Machine-learning estimates, not calculations

surrogate r2SCAN+rVV10 run on rhombohedral Ga2O3(10-11)/BaSnF6(01-12) interface finished: work of separation = 1.02 J/m²
surrogate r2SCAN+rVV10 run on Pm-3m MgAg(100) on Pnma BaI2(100) (remark: this method failed a lab check: work of separation) finished: work of separation = 0.37 J/m²
surrogate r2SCAN+rVV10 run on Pb(100)/Pd2Si(11-21) interface finished: work of separation = 1.61 J/m²
surrogate r2SCAN+rVV10 run on TbZn(110)/Ta2Te3(20-1) interface finished: work of separation = 1.41 J/m²
surrogate r2SCAN+rVV10 run on NiSi(011)/Na2PtO2(011) interface (remark: this method failed a lab check: work of separation) finished: work of separation = 1.63 J/m²
surrogate r2SCAN+rVV10 run on Y2Si2O7(110)/Ag2O(110) interface finished: work of separation = 1.31 J/m²
surrogate r2SCAN+rVV10 run on LiRhO2(10-14)/ZnF2(101) interface finished: work of separation = 1.25 J/m²
surrogate r2SCAN+rVV10 run on YZn(110)/cubic CdSe(110) interface (remark: this method failed a lab check: work of separation) finished: work of separation = 1.7 J/m²
surrogate r2SCAN+rVV10 run on ZrTe(10-10)/Zr2InN(0001) interface finished: work of separation = 2.07 J/m²
surrogate r2SCAN+rVV10 run on CoAl(110)/Li2Te(111) interface (remark: this method failed a lab check: work of separation) finished: work of separation = 0.8 J/m²
surrogate r2SCAN+rVV10 run on Ta(110)/MgV2O6(001) interface (remark: this method failed a lab check: work of separation) finished: work of separation = 2.62 J/m²
surrogate r2SCAN+rVV10 run on F-43m NiMnSb(111) on P3121 BiPO4(10-10) (remark: this method failed a lab check: work of separation) finished: work of separation = 1.77 J/m²
surrogate r2SCAN+rVV10 run on TiRu(111)/ZnTiO3(0001) interface (remark: this method failed a lab check: work of separation) finished: work of separation = 2.58 J/m²
surrogate r2SCAN+rVV10 run on Pm-3m HoRh(111) on R-3m NaInSe2(10-14) (remark: this method failed a lab check: work of separation) finished: work of separation = 1.66 J/m²
surrogate r2SCAN+rVV10 run on cubic GeTe(111)/Y6WO12(10-11) interface finished: work of separation = 1.17 J/m²
surrogate r2SCAN+rVV10 run on Im-3m V(100) on Im-3m Na(110) finished: work of separation = 1.01 J/m²